ScNi2Si2 [I4/mmm] by ML-r2SCAN -> electron-phonon resistivity at 300 K 15 micro-ohm cm
Th7Rh3 [P63mc] by ML-r2SCAN -> electron-phonon resistivity at 300 K 219 micro-ohm cm
ThNbP [P-62m] by ML-PBEsol + SOC -> electron-phonon resistivity at 300 K 60 micro-ohm cm
YZr2Cu4Ge4 [Immm] by ML-r2SCAN -> electron-phonon resistivity at 300 K 37 micro-ohm cm
MoNiP [P-62m] by ML-r2SCAN -> electron-phonon resistivity at 300 K 109 micro-ohm cm
MnRhAs2 [P-43m] by ML-r2SCAN -> electron-phonon resistivity at 300 K 67 micro-ohm cm
Li2Zr5N7 [C2/m] by ML-r2SCAN -> electron-phonon resistivity at 300 K 81 micro-ohm cm
Zr2V6Ge14N3 [Cm] by ML-PBEsol + SOC -> electron-phonon resistivity at 300 K 79 micro-ohm cm
Zr23S32 [P1] by ML-r2SCAN -> electron-phonon resistivity at 300 K 179 micro-ohm cm
SrNiPd4Pt4Rh [P-43m] by ML-r2SCAN -> electron-phonon resistivity at 300 K 28 micro-ohm cm
Ag2ZnGaS4 [I-4] by ML-PBEsol -> electron-phonon resistivity at 300 K 89 micro-ohm cm
Ni3Zn [Pm-3m] by ML-r2SCAN -> electron-phonon resistivity at 300 K 6 micro-ohm cm
SrNbCu3Ge4 [Pm-3m] by ML-PBEsol + SOC -> electron-phonon resistivity at 300 K 41 micro-ohm cm
Co2ZrSn [Fm-3m] by ML-PBEsol + SOC -> electron-phonon resistivity at 300 K 32 micro-ohm cm
SAu5 [P6/mmm] by ML-PBEsol + SOC -> electron-phonon resistivity at 300 K 24 micro-ohm cm
GdAs [Fm-3m] by ML-r2SCAN -> electron-phonon resistivity at 300 K 35 micro-ohm cm